{"compound": "TbSF", "space_group": "P4/nmm", "system": "F on S's site", "method": "ML-r2SCAN with HSE06 band edges", "remark": "further charges may be stable; 4f levels left out", "(0/+) CTL above the VBM [eV]": 2.1}
{"compound": "ordered AgInTe0.5Se1.5", "space_group": "#5", "system": "Sn_In", "method": "ML-DD-RSH-CAM", "remark": "further charges may be stable", "(0/+) CTL above the VBM [eV]": 1.2}
{"compound": "Na2Mn2Si2O7", "space_group": "P21/c", "system": "F on O's site", "method": "ML-r2SCAN with HSE06 band edges", "remark": "further charges may be stable", "(0/+) CTL above the VBM [eV]": 3.6}
{"compound": "B2C2Mg", "space_group": "#64", "system": "Al_Mg", "method": "ML-HSE06", "remark": "further charges may be stable", "(0/+) CTL above the VBM [eV]": 1.8}
{"compound": "gallium(III) oxide", "space_group": "#12", "system": "Zr_Ga", "method": "ML-HSE06", "remark": "further charges may be stable", "(0/+) CTL above the VBM [eV]": 4.2}
{"compound": "SrZnS2", "space_group": "Pna21", "system": "Zn on S's site", "method": "ML-HSE06", "remark": "further charges may be stable", "(0/+) CTL above the VBM [eV]": 2.2}
{"compound": "GdFeO3-type BiO3Rh", "system": "V_O", "method": "ML-HSE06", "remark": "further charges may be stable", "(0/+) CTL above the VBM [eV]": 0.5}
{"compound": "SO2", "space_group": "R-3m", "system": "interstitial S", "method": "ML-DD-RSH-CAM", "remark": "further charges may be stable", "(0/+) CTL above the VBM [eV]": 3.7}
{"compound": "CuBSe2", "space_group": "Pna21", "system": "Tm on Cu's site", "method": "ML-HSE06", "remark": "further charges may be stable; 4f levels left out", "(0/+) CTL above the VBM [eV]": 1.4}
{"compound": "Ba3Cr6Fe4Te3O33", "space_group": "P21/c", "system": "Te on Ba's site", "method": "ML-r2SCAN with HSE06 band edges", "remark": "further charges may be stable", "(0/+) CTL above the VBM [eV]": 2.1}
{"compound": "Cu4K2S2Se5VY", "space_group": "#2", "system": "P_S", "method": "ML-r2SCAN with HSE06 band edges", "remark": "further charges may be stable", "(0/+) CTL above the VBM [eV]": 0.2}
{"compound": "germanium monotelluride", "space_group": "#186", "system": "Te_i", "method": "ML-r2SCAN+rVV10 with HSE06 band edges", "remark": "further charges may be stable", "(0/+) CTL above the VBM [eV]": 0.0}
{"compound": "ordered Sr0.75Ca0.25SiAs0.5P1.5", "space_group": "#5", "system": "Nb_Si", "method": "ML-r2SCAN with HSE06 band edges", "remark": "further charges may be stable", "(0/+) CTL above the VBM [eV]": 0.8}
{"compound": "ordered Mg0.75Zn0.25Te", "space_group": "#215", "system": "Zn_Te", "method": "ML-HSE06", "remark": "further charges may be stable", "(0/+) CTL above the VBM [eV]": 1.5}
{"compound": "MgZnO2", "space_group": "R-3m", "system": "Co on Mg's site", "method": "ML-r2SCAN with HSE06 band edges", "remark": "further charges may be stable", "(0/+) CTL above the VBM [eV]": 1.9}
{"compound": "ordered Ge0.1875Si0.8125", "space_group": "#1", "system": "Sb_Ge", "method": "ML-HSE06", "remark": "further charges may be stable", "(0/+) CTL above the VBM [eV]": 1.1}
{"compound": "Bi3O8Ta", "space_group": "#2", "system": "V_O", "method": "ML-r2SCAN with HSE06 band edges", "remark": "further charges may be stable", "(0/+) CTL above the VBM [eV]": 1.5}
{"compound": "CaAl4O7", "space_group": "C2/c", "system": "V on Al's site", "method": "ML-r2SCAN with HSE06 band edges", "remark": "further charges may be stable", "(0/+) CTL above the VBM [eV]": 3.0}
{"compound": "Sc3In2N5", "space_group": "I4/mmm", "system": "interstitial Os", "method": "ML-HSE06", "remark": "further charges may be stable", "(0/+) CTL above the VBM [eV]": 1.1}
{"compound": "Ge2In6O9Pt", "space_group": "#225", "system": "N_O", "method": "ML-r2SCAN with HSE06 band edges", "remark": "further charges may be stable", "(0/+) CTL above the VBM [eV]": 0.5}
{"compound": "lanthana", "space_group": "#164", "system": "Zr_La", "method": "ML-r2SCAN with HSE06 band edges", "remark": "further charges may be stable", "(0/+) CTL above the VBM [eV]": 4.7}
{"compound": "O11Se2V2", "space_group": "#15", "system": "H_i", "method": "ML-HSE06", "remark": "further charges may be stable", "(0/+) CTL above the VBM [eV]": 2.2}
{"compound": "Ca3S4V", "space_group": "#215", "system": "Ca_i", "method": "ML-DD-RSH-CAM", "remark": "further charges may be stable", "(0/+) CTL above the VBM [eV]": 3.7}
{"compound": "Ba2N2Ni", "space_group": "#139", "system": "N_i", "method": "ML-r2SCAN with HSE06 band edges", "remark": "further charges may be stable", "(0/+) CTL above the VBM [eV]": 0.7}
{"compound": "Ho2(CN2)3", "space_group": "C2/m", "system": "Zr on Ho's site", "method": "ML-HSE06", "remark": "further charges may be stable; 4f levels left out", "(0/+) CTL above the VBM [eV]": 2.8}
{"compound": "RhSbSe3", "space_group": "#62", "system": "H_i", "method": "ML-DD-RSH-CAM", "remark": "further charges may be stable", "(0/+) CTL above the VBM [eV]": 0.8}
{"compound": "Ag2CdSiTe4", "space_group": "I-42m", "system": "In on Cd's site", "method": "ML-DD-RSH-CAM", "remark": "further charges may be stable", "(0/+) CTL above the VBM [eV]": 1.2}
{"compound": "Mn2Na3O6Sb", "space_group": "#12", "system": "Sb_i", "method": "ML-r2SCAN with HSE06 band edges", "remark": "further charges may be stable", "(0/+) CTL above the VBM [eV]": 2.3}
{"compound": "Na3DySb2", "space_group": "P-3m1", "system": "Sb vacancy", "method": "ML-HSE06", "remark": "further charges may be stable; 4f levels left out", "(0/+) CTL above the VBM [eV]": 0.4}
{"compound": "scandium niobate", "space_group": "#30", "system": "Cl_O", "method": "ML-r2SCAN with HSE06 band edges", "remark": "further charges may be stable", "(0/+) CTL above the VBM [eV]": 4.1}
{"compound": "BaMg2Sb2", "space_group": "#164", "system": "Ba_Sb", "method": "ML-r2SCAN+rVV10 with HSE06 band edges", "remark": "further charges may be stable", "(0/+) CTL above the VBM [eV]": 0.9}
{"compound": "strontium sulphide", "space_group": "#225", "system": "I_S", "method": "ML-r2SCAN+rVV10 with HSE06 band edges", "remark": "further charges may be stable", "(0/+) CTL above the VBM [eV]": 3.4}